Estimated by a model fitted to DFT

NbRh$_3$(111) (Pm-3m) on top of PrCd(111) (Pm-3m)
functional: estimated r2SCAN+rVV10
interfacial work of separation: 3.36 J/m2

Sc(0001) on top of B-ended ScB$_2$(0001)
functional: estimated r2SCAN+rVV10
remark: this method has passed no lab check, and failed one on pairs that react
interfacial work of separation: 7.32 J/m2

ScB$_2$(11-20) (P6/mmm) on top of Gd$_2$BiO$_2$(001) (I4/mmm)
functional: estimated r2SCAN+rVV10
interfacial work of separation: 2.35 J/m2

P4/mmm Sr2Nb5O9(001) on Fm-3m CaF2(110)
functional: estimated r2SCAN+rVV10
remark: this method failed a lab check: work of separation
interfacial work of separation: 1.16 J/m2

DyH$_2$(111) (Fm-3m) on top of Ba$_3$V$_2$O$_8$(0001) (R-3m)
functional: estimated r2SCAN+rVV10
remark: this method failed a lab check: work of separation
interfacial work of separation: 0.41 J/m2

R-3m Bi4Se3(0001) on Pm-3m NdCd(110)
functional: estimated r2SCAN+rVV10
interfacial work of separation: 1.72 J/m2

Ga$_2$O$_3$(100) (C2/m) on top of SnO$_2$(100) (P4$_2$/mnm)
functional: estimated r2SCAN+rVV10
interfacial work of separation: 0.41 J/m2

TiGe$_2$(010) (Fddd) on top of VB$_2$(10-12) (P6/mmm)
functional: estimated r2SCAN+rVV10
interfacial work of separation: 3.01 J/m2

Pbam Ti9Se2(010) on P63/mmc Ti3Al(0001)
functional: estimated r2SCAN+rVV10
interfacial work of separation: 3.09 J/m2

CuInS$_2$(110) (I-42d) on top of NdScO$_3$(100) (Pnma)
functional: estimated r2SCAN+rVV10
interfacial work of separation: 1.15 J/m2

Nb$_3$Se$_4$(10-10) (P6$_3$/m) on top of KTaO$_3$(110) (Pm-3m)
functional: estimated r2SCAN+rVV10
remark: this method failed a lab check: work of separation
interfacial work of separation: 1.39 J/m2

CuAu$_3$(110) (Pm-3m) on top of CdS(110) (F-43m)
functional: estimated r2SCAN+rVV10
remark: this method failed a lab check: work of separation
interfacial work of separation: 1.34 J/m2